Calculated results with some random noise added

## wurtzite AlN [P63mc], B_Al substitutional defect directly beside one N atom in an interstitial position
approximate HSE06 results
E(0/-1) − E_VBM: 2.39 eV